Estimated by a model fitted to DFT

Q: What does estimated HSE give for the zirconium–nickel complex (Zr<sub>Zn</sub>–Ni<sub>Zn</sub>) in ZnSe?
A: The binding energy for (Ni<sub>Zn</sub>–Zr<sub>Zn</sub>)<sup>1-</sup> formed from Ni<sub>Zn</sub><sup>1-</sup> + Zr<sub>Zn</sub><sup>0</sup> (positive if bound) is 0.49 eV.

Q: What does ML-predicted HSE give for the zinc–niobium complex (Zn<sub>Mo</sub>–Nb<sub>Mo</sub>) in 2H-MoS<sub>2</sub>?
A: The binding energy for neutral pair from neutral constituents (positive if bound) is 0.27 eV.

Q: What does ML-estimated HSE give for the manganese–iron complex (Mn<sub>i</sub>–Fe<sub>Ga</sub>) in GaN?
A: The binding energy for (Fe<sub>Ga</sub>–Mn<sub>i</sub>)<sup>3+</sup> formed from Fe<sub>Ga</sub><sup>0</sup> + Mn<sub>i</sub><sup>3+</sup> (positive if bound) is 0.24 eV.

Task: estimate the estimated HSE result for As on C's site next to Mg on Si's site in 4H-SiC (space group P63mc) (remark: shallow levels aren't counted).
Answer: donor ionization energy (0/1+) 2.63 eV

Task: estimate the ML-estimated HSE result for Al on Hf's site next to Ta on Zr's site in HfZrO4 (space group Pc) (an ordered alloy).
Answer: binding energy for E<sub>F</sub> at midgap (positive if bound) 0.36 eV

Task: estimate the ML-predicted HSE result for the molybdenum–cadmium complex (Mo<sub>Zn</sub>–Cd<sub>Zn</sub>) in ZnO.
Answer: binding energy for neutral pair from neutral constituents (positive if bound) 0.14 eV

Task: estimate the ML-HSE result for Al on In's site next to a vacancy of In in InGaZnO4 (space group P2/m) (an ordered alloy).
Answer: binding energy for (Al<sub>In</sub>–V<sub>In</sub>)<sup>0</sup> formed from Al<sub>In</sub><sup>0</sup> + V<sub>In</sub><sup>0</sup> (positive if bound) 0.36 eV

Q: What does ML-r²SCAN give for N migration by the vacancy mechanism in HfO2 (space group Pca21) (polar orthorhombic, on O's site, paired with a vacancy of O, charge -1)?
A: The migration barrier is 2.74 eV.

Task: estimate the surrogate HSE result for Fe migration by the interstitial mechanism in YOF (space group R-3m) (rhombohedral, charge +3).
Answer: migration barrier 2.25 eV

Q: What does estimated HSE give for F on As's site next to Sc on In's site in CuAu-I ordered InGaAs2 (space group P-4m2) (an ordered alloy) (remark: shallow levels aren't counted)?
A: The (0/2+) CTL above the VBM is 0.45 eV.

Task: estimate the ML-predicted HSE result for Ag on W's site next to interstitial N in 2H-WSe2 (space group P63/mmc) (remark: shallow levels aren't counted).
Answer: donor ionization energy (0/1+) 1.34 eV

Q: What does surrogate HSE give for the yttrium–barium complex (Y<sub>Al</sub>–Ba<sub>Al</sub>) in AlN?
A: The binding energy for (Ba<sub>Al</sub>–Y<sub>Al</sub>)<sup>2+</sup> formed from Ba<sub>Al</sub><sup>2+</sup> + Y<sub>Al</sub><sup>0</sup> (positive if bound) is 0.12 eV.

Task: estimate the ML-HSE result for the complex formed by interstitial vanadium and a substitutional magnesium impurity at the aluminum site in alpha-Al<sub>2</sub>O<sub>3</sub>.
Answer: binding energy for (Mg<sub>Al</sub>–vanadium<sub>i</sub>)<sup>0</sup> formed from Mg<sub>Al</sub><sup>1-</sup> + vanadium<sub>i</sub><sup>1+</sup> (positive if bound) 0.68 eV

Q: What does ML-estimated HSE give for the zinc–hafnium complex (Zn<sub>Si</sub>–Hf<sub>Si</sub>) in alpha-quartz SiO<sub>2</sub> (space group #154)?
A: The binding energy for neutral pair from neutral constituents (positive if bound) is 1.03 eV.

Task: estimate the ML-estimated HSE result for the nitrogen–carbon complex (N<sub>i</sub>–C<sub>i</sub>) in cubic Sc<sub>2</sub>O<sub>3</sub> (space group #206) (remark: shallow levels aren't counted).
Answer: (5-/3-) CTL above the VBM 5.23 eV

Task: estimate the ML-estimated HSE result for the yttrium–barium complex (Y<sub>Ca</sub>–Ba<sub>Ca</sub>) in fluorite CaF<sub>2</sub>.
Answer: binding energy for E<sub>F</sub> at midgap (positive if bound) 0.11 eV